Neural-network predictions for possibly hypothetical materials (not calculations):

Calculations on glassy Si₁₆As₉Te₇₅ (at.%) with an ML model of a learned potential yield a mass density of 4.99 g/cc. Calculations on glassy Si₀.₉₇Ta₀.₀₃O₁.₄₇N₀.₃₇ with an ML model of a learned potential yield a mass density of 2.62 g/cc. Calculations on glassy (SrO)₀.₇₃(Ta₂O₅)₀.₁₂₄(SiO₂)₀.₁₄₆ with an ML model of a learned potential yield a mass density of 5.04 g/cc. Calculations on glassy Ge₃₄Si₅Se₆₁ (at.%) with an ML model of a learned potential yield a mass density of 4.20 g/cc. With an ML model of a learned potential, we obtain for glassy As₃₈Sb₁₉Te₄₃ (at.%) a mass density of 5.60 g/cc. Calculations on amorphous Au57Si43 oxynitride with 28% N with an ML model of a learned potential yield a mass density of 4.52 g/cc. With an ML model of a learned potential, we obtain for glassy Ge₂₉Sb₂₂Se₈S₄₁ (at.%) a mass density of 4.08 g/cc. With an ML model of a learned potential, we obtain for glassy (Al₂O₃)₀.₂₉₇(SiO₂)₀.₄₃₈(Y₂O₃)₀.₁₇₂(Sc₂O₃)₀.₀₉₄ a mass density of 3.40 g/cc. Calculations on glassy (Y₂O₃)₀.₃₆₂(SiO₂)₀.₅₈₂(La₂O₃)₀.₀₅₇ with an ML model of a learned potential yield a mass density of 4.28 g/cc. Calculations on glassy Si₀.₉₆Mg₀.₀₄O₁.₅₅N₀.₂₇ with an ML model of a learned potential yield a mass density of 2.38 g/cc. Calculations on glassy GeO₂–Sc₂O₃ (96.4 mol% GeO₂, 3.6 mol% Sc₂O₃) with an ML model of a learned potential yield a mass density of 3.18 g/cc. Calculations on amorphous As27Ge22Sb17S34 with an ML model of a learned potential yield a mass density of 4.20 g/cc.